Estimated by a model fitted to DFT

| formula | theory | remark | result |
|---|---|---|---|
| Nb(110) covered by TiAl(101) | ML-predicted r2SCAN+rVV10 | - | interface separation energy 3.89 J m⁻² |
| c-BN(110) covered by MgSe2(110) | ML-predicted r2SCAN+rVV10 | - | interface separation energy 0.58 J m⁻² |
| interface between K(110) and Ta3N5(011) | ML-predicted r2SCAN+rVV10 | this method failed its lab check | work of interfacial separation per unit area 1.22 J m⁻² |
| P6/mmm LaCu2(0001) on Fm-3m MnS(100) | ML-predicted r2SCAN+rVV10 | this method failed a lab check: work of separation | interface separation energy 1.44 J m⁻² |
| SrGeTeO6(0001) covered by Cr2AlC(0001) | ML-predicted r2SCAN+rVV10 | this method failed a lab check: work of separation | interface separation energy 0.56 J m⁻² |
| interface between Sr(001) and GaN(10−10) | ML-predicted r2SCAN+rVV10 | this method failed its lab check | work of interfacial separation per unit area 1.58 J m⁻² |
| BP(110) covered by TbZn(100) | ML-predicted r2SCAN+rVV10 | this method failed a lab check: work of separation | interface separation energy 2.99 J m⁻² |
| tetragonal YSi2(001) covered by ZrSi2(010) | ML-predicted r2SCAN+rVV10 | - | interface separation energy 3.03 J m⁻² |
| ferroelectric orthorhombic ZrO2(110) covered by K(110) | ML-predicted r2SCAN+rVV10 | this method failed a lab check: work of separation | interface separation energy 0.67 J m⁻² |
| NiO(100) covered by Ni(111) | ML-predicted r2SCAN+rVV10 | this method failed a lab check: work of separation | interface separation energy 1.33 J m⁻² |
| DyNiSb(100) covered by BaNbO3(100) | ML-predicted r2SCAN+rVV10 | this method failed a lab check: work of separation | interface separation energy 1.86 J m⁻² |
| Pnma Ni2Ge(101) on P63/mmc Co(0001) | ML-predicted r2SCAN+rVV10 | - | interface separation energy 3.63 J m⁻² |